Machine-learning estimates, not calculations

- Rb2PtCl6(111) (Fm-3m) covered by MgI2(0001) (P-3m1): ML-predicted r²SCAN+rVV10 work of separation (WoS) 0.22 J m-2
- Bi2Te2Se(0001) (R-3m) covered by Zn(0001) (P6_3/mmc): ML-predicted r²SCAN+rVV10 (remark: this method failed a lab check: work of separation) work of separation (WoS) 0.45 J m-2
- La(111) (Fm-3m) covered by TaTe2(20-1) (C2/m): ML-predicted r²SCAN+rVV10 work of separation (WoS) 1.99 J m-2
- interface between Ir(111) and Al-terminated Ti2AlC(0001): ML-predicted r²SCAN+rVV10 (remark: this method has passed no lab check, and failed one on pairs that react) interfacial cleavage energy 4.92 J m-2
- Yb(100) (Fm-3m) covered by Cr5B3(101) (I4/mcm): ML-predicted r²SCAN+rVV10 work of separation (WoS) 2.85 J m-2
- CuSbS2(100) (Pnma) covered by Ru7B3(10-10) (P6_3mc): ML-predicted r²SCAN+rVV10 (remark: this method failed a lab check: work of separation) work of separation (WoS) 2.31 J m-2
- Ni3Si(110) (Pm-3m) covered by Mo5Ge3(110) (I4/mcm): ML-predicted r²SCAN+rVV10 work of separation (WoS) 4.83 J m-2
- R-3c LaCuO3(01-12) on P4/mmm NbRu(110): ML-predicted r²SCAN+rVV10 work of separation (WoS) 6.27 J m-2